ML-r2SCAN+rVV10 predicts that InTe2Se6 (C2/c) has a bulk modulus B of 21.8 GPa.
ML-HSE gives RaSrVRuO7 (P3) a predicted energy band gap of 2.59 eV.
ML-r²SCAN gives TiTaMnOs (F-43m) a plasma energy ħω_p of 3.25 eV.
ML-r2SCAN+rVV10 predicts that La2O3-TiO2-SiO2 glass (molar ratio 42.9:30:27.1) (remark: a learned potential made the glass) has a gravimetric density of 5.29 g/cm3.
ML-r2SCAN with HSE06's shift gives CaO-B2O3 glass (molar ratio 66.7:33.3) (remark: a learned potential made the glass; this method failed a lab check) a predicted Tauc band gap of 6.34 eV.
ML-r2SCAN with HSE06's shift gives amorphous Al59Hf32Ti9 oxide (remark: a learned potential made the glass; this method failed a lab check) a predicted Tauc band gap of 4.34 eV.
ML-r²SCAN gives amorphous Si56Ta30La14 oxynitride with 16% N (remark: a learned potential made the glass) a formation energy E_f of -2.70 eV per atom.
ML-r²SCAN predicts that the (010) surface of Mg3MoN4 (Pmn21) has an E_surf of 1.24 J/m^2.